Machine-learning estimates, not calculations

According to ML-HSE06, a carbon–beryllium defect pair (C(O)–Be(Hf)) in baddeleyite-type HfO2 has a binding energy Eb (positive means attraction) for (Be(Hf)-C(O))^{+4} formed from Be(Hf)^{-2} + C(O)^{+6} of 5.16 eV.
At the ML-predicted HSE06 level, Ca on Zr's site next to Cu on Zr's site in monoclinic ZrO2 in P21/c shows a binding energy Eb (positive means attraction) for (Ca(Zr)-Cu(Zr))^{-3} formed from Ca(Zr)^{-2} + Cu(Zr)^{-1} of 0.28 eV.